Estimates from a network trained on simulations for real and hypothetical materials

Calculations on the Ca_Cs defect in CdCsLaTe3 (space group Cmcm) with ML-r²SCAN+rVV10 with HSE06 band edges (remark: further charges may be stable) yield a transition level above valence band (+1/0) of 1.9 eV. Calculations on the Cl_S defect in S3TaTl (space group Pnma) with ML-r²SCAN with HSE06 band edges (remark: further charges may be stable) yield a transition level above valence band (+1/0) of 1.1 eV. With ML-HSE06, we obtain for the F_Se defect in FeSe2 (iron diselenide) (space group Pnnm) (remark: further charges may be stable) a transition level above valence band (+1/0) of 0.3 eV. With ML-HSE06, we obtain for the V_Si defect in BeCa4N6Si2 (space group Fddd) (remark: further charges may be stable) a transition level above valence band (+1/0) of 1.6 eV.